| Formula | Space group | System | Theory | Remark | Result |
|---|---|---|---|---|---|
| Pt(111) on TiO2(110) (rutile structure) | - | - | ML-r2SCAN+rVV10 with HSE06 band edges | - | barrier height ΦBn 0.74 eV |
| Gd2HfO5 (gadolinium hafnium oxide) | P2_1/c, #14 | (0 1 0) face, from the bulk band edges | ML-r2SCAN | - | ionization potential 6.36 eV |
| In0.1875Al0.125Ga0.6875As0.125P0.875/AlxGa1−xP (x = 0.3125) heterojunction on a (001) GaAs0.5625P0.4375 substrate | - | - | ML-HSE06 with spin–orbit coupling | this method failed a lab check | conduction band offset Ec(second layer) − Ec(first layer) -0.26 eV |
| AgIn3P2Se2 | Pnma | - | ML-r2SCAN and r2SCAN+rVV10 | - | static εr 12.4 |
| tetragonal Mo5Si3 (100) on a monoclinic As2Se3 (010) substrate | - | - | ML-r2SCAN+rVV10 with HSE06 band edges | this method failed a lab check | barrier height ΦBn 1.21 eV |
| fcc Pd (111) on a half-Heusler VFeSb (100) substrate | - | - | ML-r2SCAN+rVV10 | this method failed a lab check | interface separation energy 3.61 J/m^2 |
| C2/m Ca3V2O8(201) on Fd-3m Ge(110) | - | - | ML-r2SCAN+rVV10 | this method failed a lab check | interface separation energy 0.88 J/m^2 |
| NH4Ag4I5 | P-4, #81 | - | ML-r2SCAN | - | G 5.8 GPa |
| KRa4B3N6 | P2_1/c, #14 | - | ML-HSE06 | - | estimated band-gap energy 2.88 eV |
| Th-Zr-Co compound ThZr5Co5 | Fmm2, #42 | Co–Zr antisite pair, charge: 0 | ML-r2SCAN | - | defect formation energy E_form of a closely spaced antisite pair 2.03 eV |
| LaGaO3/NaSbO3 on KTa0.5Nb0.5O3(001) | - | - | an ML model of a dielectric-dependent hybrid with spin–orbit coupling | this method failed a lab check | valence band offset Ev(first layer) − Ev(second layer) 0.53 eV |
| amorphous Ge27As25Sb7Te41 | - | - | ML-r2SCAN+rVV10 | a learned potential made the glass | Young's modulus 25.9 GPa |
| NiAl (110) coating on α-cristobalite-type SiO2 (111) | - | - | ML-r2SCAN+rVV10 | this method failed a lab check | work of interfacial separation per unit area 0.66 J/m^2 |
| Ca-Pt-Al compound Ca3Pt7Al2 | R-3m, #166 | - | ML-r2SCAN | - | G 63 GPa |
| SrCa2TeO6 | P21/c | neutral Ca vacancy, Ca-rich | ML-r2SCAN | - | E_f 9.82 eV |
| Bi2O2(SO4) | C2/c, #15 | substitutional Sm impurity at the Bi site | an ML model of the study of a defect (r2SCAN, against HSE06's band edges) | further charges may be stable | E_form (mid-gap Fermi level, growth conditions favoring the defect) 0.15 eV |
| Al | - | single rhodium impurity atom | ML-r2SCAN | - | E_sol relative to the pure solute element -2.19 eV |
| Co-Rh-Pt compound CoRh2Pt6 | P4/mmm, #123 | - | ML-r2SCAN | - | formation enthalpy -0.06 eV per atom |
| Ti3SnCN | P-3m1, #164 | - | ML-r2SCAN | - | G 116 GPa |
| MgV(CO3)2 | R-3, #148 | - | ML-r2SCAN+U | - | B0 122 GPa |
| CrTe8Se7O32 | P1 | - | ML-r2SCAN | - | G 20.1 GPa |
| Ta-Nb-Pt-Ga compound TaNbPt2Ga2 | Pm, #6 | missing Pt atom | ML-r2SCAN with HSE06 band edges | further charges may be stable | charge-state transition level (+/0) referenced to the VBM 0.82 eV |
| CaAcPH2 | Cmcm, #63 | (0 1 0) face | ML-r2SCAN | - | ionization potential 3.71 eV |
| Gd-In-Cu-Au compound Gd4In4CuAu7 | Fm-3m, #225 | - | ML-r2SCAN | - | unscreened plasma frequency 4.17 eV |